Machine-learning estimates, not calculations

ML-predicted r²SCAN+rVV10 gives PtSn(10-11) (P6_3/mmc) grown on Al(110) (Fm-3m) a work of separation of 3.11 J/m².

ML-predicted r²SCAN+rVV10 predicts that Ba3SnO(111) (Pm-3m) grown on Ta2B(101) (I4/mcm) has a work of separation of 2.34 J/m².

ML-predicted r²SCAN+rVV10 predicts that MgAu(111) (Pm-3m) grown on Cd(10-10) (P6_3/mmc) has a work of separation of 1.65 J/m².

ML-predicted r²SCAN+rVV10 predicts that Pm-3m PrHg(111) on Pa-3 PdSb2(111) has a work of separation of 2.65 J/m².